Values estimated by a neural network:

When MnNbC2O6 (F-43m, no. 216) (T = 300 K) is calculated with ML-r2SCAN+U, the tunnelling percent of conductivity is 11.4.
We ran ML-r2SCAN meta-GGA on SrGa2As2O7 (P21/m, no. 11) (T = 300 K) and found that its tunnelling percent of conductivity is 17.1.
We ran ML-r2SCAN meta-GGA on Cd3HgS4 (Pmn21, no. 31) (T = 300 K) and found that its tunnelling percent of conductivity is 7.6.
We ran ML-r2SCAN meta-GGA on LiLuSe2 (P21/m, no. 11) (T = 300 K) and found that its tunnelling percent of conductivity is 6.3.